Estimates, from a fitted model

# ML-estimated Debye temperature Θ_D [K]; ML-estimated highest phonon frequency [wavenumbers]
dibromine pentoxide: 220 895
CaRh₂Sb₂: 230 239
Nb₀.₄Mo₀.₆: 390 274
MgSnP2: 350 370
PrAl₈Sn₀.₄Au₄.₆ (No. 123): 300 340
LiNO₂: 360 1378
FePd₂Te₁.₈₈Se₀.₁₂: 180 232
MoHfTiV: 260 286
In₂PdIr: 230 178
Zn₃Ga₅Ag₃Te₁₂: 200 209
Ti2AlC0.6N0.4: 720 660
CoP5: 620 503
HfNbAl: 300 358
KMn₂O₆: 320 826
Tm₂Co₃Ge₅: 350 300
NaSiPt₃: 250 389